Surrogate-model predictions

crystal, method, interfacial work of separation [J/m^2]
Hf2S(10-10) grown on NbAs(101), ML-estimated r2SCAN+rVV10, 3.2